# Values estimated by a neural network for possibly hypothetical materials

According to ML-r2SCAN+rVV10, the Fe(110)/rock salt-type SrO(110) interface (remark: this method failed a lab check) has an interfacial cleavage energy of 1.71 J m-2.
According to ML-r2SCAN+rVV10, the Cd(0001)/ThH2-type Pt2Si(112) interface (remark: this method failed a lab check) has an interfacial cleavage energy of 1.87 J m-2.
According to ML-r2SCAN+rVV10, the Re(0001)/C-terminated ζ-Fe2N-type W2C(110) interface (remark: this method failed a lab check) has an interfacial cleavage energy of 4.26 J m-2.
At the ML-r2SCAN+rVV10 level, Cu(001) on LiYF4(112) (scheelite structure) (remark: this method failed a lab check) shows an interfacial cleavage energy of 0.48 J m-2.
At the ML-r2SCAN+rVV10 level, the Pt(001)/B-terminated CuAl2-type W2B(001) interface (remark: this method failed a lab check) shows an interfacial cleavage energy of 4.84 J m-2.
According to ML-r2SCAN+rVV10, the Os(0001)/scheelite-type SrMoO4(001) interface (remark: this method failed a lab check) has an interfacial cleavage energy of 0.97 J m-2.
According to ML-r2SCAN+rVV10, the Cu3Au(111)/lithiophosphate-type Li3PO4(110) interface (remark: this method failed a lab check) has an interfacial cleavage energy of 0.51 J m-2.
According to ML-r2SCAN+rVV10, the Re(0001)/Mg-terminated cubic perovskite-type KMgF3(001) interface (remark: this method failed a lab check) has an interfacial cleavage energy of 0.55 J m-2.
At the ML-r2SCAN+rVV10 level, the Al(001)/rock salt-type NaCl(001) interface (remark: this method failed a lab check) shows an interfacial cleavage energy of 0.21 J m-2.
At the ML-r2SCAN+rVV10 level, Nb(110) on Mo-ended Mo3Si(110) (A15 structure) (remark: this method failed a lab check) shows an interfacial cleavage energy of 4.64 J m-2.
At the ML-r2SCAN+rVV10 level, AgMg(110) on TaC(001) (rock salt structure) (remark: this method failed a lab check) shows an interfacial cleavage energy of 1.65 J m-2.
According to ML-r2SCAN+rVV10, Zn(0001) on K-ended KMgF3(001) (cubic perovskite structure) (remark: this method failed a lab check) has an interfacial cleavage energy of 0.28 J m-2.
At the ML-r2SCAN+rVV10 level, the W(110)/wurtzite-type AlN(11−20) interface (remark: this method failed a lab check) shows an interfacial cleavage energy of 2.67 J m-2.
According to ML-r2SCAN+rVV10, the Ga(010)/B-terminated CuAl2-type Ta2B(001) interface (remark: this method failed a lab check) has an interfacial cleavage energy of 2.84 J m-2.
At the ML-r2SCAN+rVV10 level, the Ta(110)/GeO2(110) (rutile type) interface (remark: this method failed a lab check) shows an interfacial cleavage energy of 2.83 J m-2.
According to ML-r2SCAN+rVV10, the CuPd(110)/Mg-terminated cubic perovskite-type KMgF3(001) interface (remark: this method failed a lab check) has an interfacial cleavage energy of 0.60 J m-2.